Machine-learning estimates, not calculations

Calculations on DyH₂(111) on a Nb₅Te₄(110) substrate with ML-r2SCAN+rVV10 yield a work per unit area to separate the interface into two free surfaces of 1.23 J/m².
With ML-r2SCAN+rVV10, we obtain for Co₂B(110) on a BiF₃(010) substrate (remark: this method failed a lab check: work of separation) a work per unit area to separate the interface into two free surfaces of 1.28 J/m².
Calculations on YSb(100) on a MgSiAs₂(101) substrate with ML-r2SCAN+rVV10 (remark: this method failed a lab check: work of separation) yield a work per unit area to separate the interface into two free surfaces of 0.79 J/m².
Calculations on Pd₁₃Te₃(111) on a CdTe(111)B substrate with ML-r2SCAN+rVV10 (remark: this method failed a lab check: work of separation) yield a work per unit area to separate the interface into two free surfaces of 1.78 J/m².
With ML-r2SCAN+rVV10, we obtain for Fm-3m PrH2(110) on Pnma LaGaO3(100) (remark: this method failed a lab check: work of separation) a work per unit area to separate the interface into two free surfaces of 1.73 J/m².
Calculations on P6/mmm NbAu2(11-20) on I4/mmm TaNi2(112) with ML-r2SCAN+rVV10 yield a work per unit area to separate the interface into two free surfaces of 3.87 J/m².
With ML-r2SCAN+rVV10, we obtain for CuMnAs(100) on a NiSi₂(111) substrate a work per unit area to separate the interface into two free surfaces of 2.43 J/m².
With ML-r2SCAN+rVV10, we obtain for Pm-3m HoRh(111) on R-3 ZnGeO3(0001) (remark: this method failed a lab check: work of separation) a work per unit area to separate the interface into two free surfaces of 2.94 J/m².
Calculations on BaMoO₄(001) on a PdS₂(001) substrate with ML-r2SCAN+rVV10 yield a work per unit area to separate the interface into two free surfaces of 0.47 J/m².
Calculations on Na(111) on a Cd(101̄1) substrate with ML-r2SCAN+rVV10 yield a work per unit area to separate the interface into two free surfaces of 0.98 J/m².
Calculations on the Ca(111)/Al-terminated Ta₂AlC(0001) (211 MAX type) interface with ML-r2SCAN+rVV10 (remark: this method has passed no lab check, and failed one on pairs that react) yield a reversible work per unit area to separate the interface into two free surfaces of 1.89 J/m².
Calculations on Pm-3m FeNi3(111) on Pm-3m SrTl(111) with ML-r2SCAN+rVV10 yield a work per unit area to separate the interface into two free surfaces of 2.15 J/m².
Calculations on Hf₂Ge(112) on a Ta₂O₅(100) substrate with ML-r2SCAN+rVV10 (remark: this method failed a lab check: work of separation) yield a work per unit area to separate the interface into two free surfaces of 2.24 J/m².
With ML-r2SCAN+rVV10, we obtain for NiSi(111) on a Hf(101̄1) substrate a work per unit area to separate the interface into two free surfaces of 5.06 J/m².
Calculations on TiS₃(101̄) on a Si(100) substrate with ML-r2SCAN+rVV10 yield a work per unit area to separate the interface into two free surfaces of 1.56 J/m².
With ML-r2SCAN+rVV10, we obtain for Pt(111) on a V₃B₂(100) substrate a work per unit area to separate the interface into two free surfaces of 5.78 J/m².
Calculations on CaSb₂O₆(112̄0) on an InF₃(0001) substrate with ML-r2SCAN+rVV10 yield a work per unit area to separate the interface into two free surfaces of 1.02 J/m².
With ML-r2SCAN+rVV10, we obtain for ZrH₂(101) on a Bi(0001) substrate a work per unit area to separate the interface into two free surfaces of 0.76 J/m².
Calculations on PtS(101) on a Lu₂Ti₂O₇(110) substrate with ML-r2SCAN+rVV10 yield a work per unit area to separate the interface into two free surfaces of 0.65 J/m².
With ML-r2SCAN+rVV10, we obtain for CdF₂(111) on an AgCuS(001) substrate a work per unit area to separate the interface into two free surfaces of 0.84 J/m².
Calculations on TaB₂(101̄2) on a GdTaO₄(010) substrate with ML-r2SCAN+rVV10 (remark: this method failed a lab check: work of separation) yield a work per unit area to separate the interface into two free surfaces of 1.43 J/m².
With ML-r2SCAN+rVV10, we obtain for TaC(100) on a Re(101̄1) substrate a work per unit area to separate the interface into two free surfaces of 4.06 J/m².
With ML-r2SCAN+rVV10, we obtain for Zn(0001) on an AlAs(110) substrate (remark: this method failed a lab check: work of separation) a work per unit area to separate the interface into two free surfaces of 0.7 J/m².
Calculations on BaGeF₆(101̄0) on a SnTe(100) substrate with ML-r2SCAN+rVV10 yield a work per unit area to separate the interface into two free surfaces of 0.2 J/m².
With ML-r2SCAN+rVV10, we obtain for AlB2-type YSi₂(112̄0) on a Mo₃Ge(111) substrate a work per unit area to separate the interface into two free surfaces of 3.64 J/m².
Calculations on ScB₂(112̄0) on an AlAs(110) substrate with ML-r2SCAN+rVV10 (remark: this method failed a lab check: work of separation) yield a work per unit area to separate the interface into two free surfaces of 1.92 J/m².
With ML-r2SCAN+rVV10, we obtain for tetragonal MoO₂(100) on a GaAs(110) substrate (remark: this method failed a lab check: work of separation) a work per unit area to separate the interface into two free surfaces of 0.57 J/m².
With ML-r2SCAN+rVV10, we obtain for NbIr₃(100) on a Cu₂ZnGeSe₄(101) substrate (remark: this method failed a lab check: work of separation) a work per unit area to separate the interface into two free surfaces of 2.97 J/m².
With ML-r2SCAN+rVV10, we obtain for LaNi₂(100) on a Ti₂AlN(0001) substrate a work per unit area to separate the interface into two free surfaces of 3.72 J/m².
With ML-r2SCAN+rVV10, we obtain for SiO₂(100) [I4̄2d] on a Ca₂Ge(001) substrate a work per unit area to separate the interface into two free surfaces of 2.96 J/m².
With ML-r2SCAN+rVV10, we obtain for Im-3m Na(110) on I4/mmm Gd2BiO2(001) a work per unit area to separate the interface into two free surfaces of 1.42 J/m².
With ML-r2SCAN+rVV10, we obtain for ZrTe₅(010) on a VNi₃(101) substrate a work per unit area to separate the interface into two free surfaces of 2.24 J/m².